Estimates for ideal, clean interfaces

Formula, Method, Remark, Work of separation [J m⁻²]
kagome CoSn(20-21) covered by tetragonal MnIr(112), estimated r²SCAN+rVV10, -, 3.39
fcc cobalt(100) covered by hexagonal Pt2B(0001), estimated r²SCAN+rVV10, -, 4.13
cubic rubidium hexachloroplumbate (100) covered by α-W(100), estimated r²SCAN+rVV10, this method failed a lab check: work of separation, 1.42
rhombohedral RbSmSe2(10-11) covered by rhombohedral RbTbSe2(10-11), estimated r²SCAN+rVV10, -, 0.7
hexagonal beryllium oxide (11-20) covered by rhombohedral SrNiF6(11-20), estimated r²SCAN+rVV10, -, 0.78
tetragonal CZTSe(100) covered by hexagonal rhenium(10-11), estimated r²SCAN+rVV10, this method failed a lab check: work of separation, 2.85
Ruddlesden-Popper Ca3Ti2O7(110) covered by rhombohedral sodium bismuthate (0001), estimated r²SCAN+rVV10, -, 0.68
cubic niobium carbide (100) covered by tetragonal Ta3B2(100), estimated r²SCAN+rVV10, -, 4.47
Cmcm Zr3AlN(021) on P-6m2 NbN(10-11), estimated r²SCAN+rVV10, -, 3.7
tetragonal pentatungsten trisilicide (101) covered by β-MoTe2(001), estimated r²SCAN+rVV10, -, 1.24
tantalum nitride (10-10) (P-62m) covered by rhombohedral bismuth(0001), estimated r²SCAN+rVV10, -, 1.57
P63/mmc PtSn(10-10) on R-3m KYS2(0001), estimated r²SCAN+rVV10, this method failed a lab check: work of separation, 0.35